monoclinic Nb₂O₅(100) deposited on cubic ZrIr₃(111) was studied in ML-r²SCAN+rVV10 (remark: this method failed a lab check), where its ideal work of separation (W_sep) equals 2.3 J/m^2.
Within ML-r²SCAN+rVV10, fcc Cu(110) deposited on perovskite PrScO₃(100), coincidence cell 2 (remark: this method failed a lab check) is found to have an ideal work of separation (W_sep) of 1.4 J/m^2.
Within ML-r²SCAN+rVV10, cubic LaPd₃(110) deposited on cubic CaS(100) (remark: this method failed a lab check) is found to have an ideal work of separation (W_sep) of 1.4 J/m^2.
Within ML-r²SCAN+rVV10, D022 NbGa₃(112) deposited on cubic TiN(100) (remark: this method failed a lab check) is found to have an ideal work of separation (W_sep) of 1.7 J/m^2.
Within ML-r²SCAN+rVV10, cubic LiCl(100) deposited on orthorhombic LaAsTe(001) (remark: this method failed a lab check) is found to have an ideal work of separation (W_sep) of 0.4 J/m^2.
L12 ScRh₃(100) deposited on cubic LaPt₂(111) was studied in ML-r²SCAN+rVV10 (remark: this method failed a lab check), where its ideal work of separation (W_sep) equals 4.0 J/m^2.
Within ML-r²SCAN+rVV10, triclinic HfZrO₄(110) [baddeleyite (110)] deposited on zinc-blende AlSb(110) (remark: this method failed a lab check) is found to have an ideal work of separation (W_sep) of 1.0 J/m^2.
orthorhombic LiB₃O₅(100) deposited on cubic Si(110) was studied in ML-r²SCAN+rVV10 (remark: this method failed a lab check), where its ideal work of separation (W_sep) equals 0.9 J/m^2.
Within ML-r²SCAN+rVV10, F-43m GaAs(100) on Cmcm InPO4(011) (remark: this method failed a lab check) is found to have an ideal work of separation (W_sep) of 1.2 J/m^2.
rhombohedral NaLuS₂(101̄4) deposited on orthorhombic BaBr₂(100) was studied in ML-r²SCAN+rVV10 (remark: this method failed a lab check), where its ideal work of separation (W_sep) equals 0.4 J/m^2.
Within ML-r²SCAN+rVV10, monoclinic ZnV₂O₆(101̄) deposited on rhombohedral Bi₂Te₃(0001) (remark: this method failed a lab check) is found to have an ideal work of separation (W_sep) of 0.2 J/m^2.
Within ML-r²SCAN+rVV10, SiC(110) (F4̄3m) deposited on monoclinic ZnWO₄(110) (remark: this method failed a lab check) is found to have an ideal work of separation (W_sep) of 2.0 J/m^2.
cubic ScAl₃(100) deposited on tetragonal CuAu(001), coincidence cell 2 was studied in ML-r²SCAN+rVV10 (remark: this method failed a lab check), where its ideal work of separation (W_sep) equals 3.6 J/m^2.
Within ML-r²SCAN+rVV10, monoclinic HfZrO₄(001) [ferroelectric hafnia (100)] deposited on tetragonal WO₃(001) (remark: this method failed a lab check) is found to have an ideal work of separation (W_sep) of 0.8 J/m^2.
Within ML-r²SCAN+rVV10, Pbcn CaB2O4(101) on P-3m1 AgScSe2(0001) (remark: this method failed a lab check) is found to have an ideal work of separation (W_sep) of 0.6 J/m^2.
Pnma NdRhO3(001) on P-3m1 TiTe2(0001) was studied in ML-r²SCAN+rVV10 (remark: this method failed a lab check), where its ideal work of separation (W_sep) equals 0.7 J/m^2.